Calculated results with some random noise added

approximate HSE06 predicts that a pair made of La on the Hf site and C on the O site in monoclinic HfO2 has a pair binding energy (> 0 is attractive) for (C_O–La_Hf) (q = +3) formed from C_O (q = +4) + La_Hf (q = -1) of 1.78 eV.